Rough figures, taken from calculations and perturbed at random.

If you need the E_m (3D) for La migration by the interstitial mechanism in AlAs (F-43m, zinc-blende, charge +3) (remark: In r2SCAN a form with the displaced host atom further from the guest, or the host further rearranged, lies up to 0.2 eV below the lowest compact form), approximate r2SCAN gives about 0.6 eV.
Within approximate HSE06, the [1 0 1] migration barrier for Co migration by the interstitial mechanism in HfO2 (P21/c, monoclinic, charge +2, unpaired electrons: 1) (remark: If the spin changes on the way, to 3 unpaired electrons, the barrier in r2SCAN could be as low as 3.10 eV; If the spin changes on the way, to 3 unpaired electrons, the barrier in HSE06 could be as low as 2.89 eV) comes to about 3.59 eV.
The approximate HSE06 prediction for the [0 0 1] migration barrier of Cl migration by the interstitial mechanism in HfSiO4 (I41/amd, zircon-type, charge -1) (remark: In r2SCAN a form with the displaced host atom further from the guest, or the host further rearranged, lies up to 0.6 eV below the lowest compact form) is about 0.08 eV.
The value we adopt for the approximate HSE06 migration energy barrier E_m parallel to the (0 0 1) plane of In migration by the interstitial mechanism in LaAlO3 (R-3c, rhombohedral, charge +1) (remark: r2SCAN's barrier changed by -0.31 eV from the smaller supercell to the larger, so it may not be converged in the cell's size) is about 0.90 eV.
Based on approximate r2SCAN, the migration energy barrier E_m parallel to the (0 0 1) plane for migration of the Ta interstitial in tetragonal SnO (doubly positive, unpaired electrons: 1) (remark: r2SCAN's barrier changed by +0.33 eV from the smaller supercell to the larger, so it may not be converged in the cell's size; In r2SCAN a form with the displaced host atom further from the guest, or the host further rearranged, lies up to 0.5 eV below the lowest compact form) is estimated at 1.61 eV.
For Mg migration by the interstitial mechanism in HfO2 (Pca21, polar orthorhombic, charge +2), the [0 0 1] migration barrier at the approximate r2SCAN level of theory is about 2.16 eV.
In the case of migration of the Fe interstitial in β-Si3N4 (net charge 0, unpaired electrons: 2), the [0 0 1] migration barrier from approximate HSE06 is about 0.68 eV.
